Rough figures, taken from calculations and perturbed at random

- sinoite (disilicon dinitride oxide), N-H pair (N_{O}–H_{i}): approximate DFT-HSE06 (0/-2) transition level below the conduction band 1.61 eV
- wurtzite gallium(III) nitride (P63mc, No. 186), Sc-F pair (Sc_{Ga}–F_{i}): approximate DFT-HSE06 (remark: Sc_Ga–F_i(+1) can rearrange into a lower defect; Sc_Ga–F_i can rearrange into a lower defect; the host may rearrange around Sc_Ga–F_i(+1)) (+1/-1) transition level below the conduction band 2.19 eV
- zinc-blende cadmium telluride, vacancy-vacancy pair (V_{Cd}–V_{Cd}): approximate DFT-HSE06 (remark: v_Cd–v_Cd can rearrange into a lower defect) (-2/-3) triple acceptor level below the conduction band 0.36 eV
- 4H-SiC (P63mc), vacancy of Si next to a vacancy of Si: approximate DFT-HSE06 (remark: v_Si–v_Si(0) can rearrange into a lower defect; v_Si–v_Si(-1) can rearrange into a lower defect; the host may rearrange around v_Si–v_Si(-1)) (0/-1) acceptor level below the conduction band 1.27 eV
- quartz (silicon dioxide) (P3221, No. 154), B-N pair (B_{Si}–N_{O}): approximate DFT-HSE06 (0/-1) acceptor level below the conduction band 4.06 eV
- cubic scandia, Al-vacancy pair (Al_{Sc}–V_{O}): approximate DFT-HSE06 (remark: at or just beyond a band edge in HSE06) (-1/-2) double acceptor level below the conduction band -0.02 eV
- ZB indium(III) phosphide, P vacancy (V_{P}): approximate DFT-HSE06 (+3/+1) transition level below the conduction band 1.3 eV
- monoclinic hafnia (P21/c, No. 14), Al-Sc pair (Al_{Hf}–Sc_{Hf}): approximate DFT-HSE06 (remark: the host may rearrange around Al_Hf–Sc_Hf(0)) (0/-2) transition level below the conduction band 4.33 eV
- 2H-tungsten diselenide (P63/mmc, No. 194), P-Ta pair (P_{Se}–Ta_{W}): approximate DFT-HSE06 (-1/-2) double acceptor level below the conduction band 0.86 eV
- 2H-molybdenum disulphide, N atom occupying a S lattice site (N_{S}): approximate DFT-HSE06 (0/-1) acceptor level below the conduction band 1.23 eV
- C-type yttria, Al-Ge pair (Al_{Y}–Ge_{Y}): approximate DFT-HSE06 (+1/-1) transition level below the conduction band 2.45 eV
- monoclinic IGZO (P2/m, No. 10), vacancy-vacancy pair (V_{O}–V_{O}), an ordered alloy: approximate DFT-HSE06 (+2/0) transition level below the conduction band -0.39 eV
- bixbyite indium(III) oxide (Ia-3, No. 206), Mg-vacancy pair (Mg_{In}–V_{O}): approximate DFT-HSE06 (+2/+1) double donor level below the conduction band 2.47 eV
- monoclinic HZO (Pc, No. 7), N atom occupying an O lattice site (N_{O}), an ordered alloy: approximate DFT-HSE06 (+1/-1) transition level below the conduction band 4.58 eV
- B1 magnesia, H-H pair (H_{i}–H_{i}): approximate DFT-HSE06 (0/-2) transition level below the conduction band 0.7 eV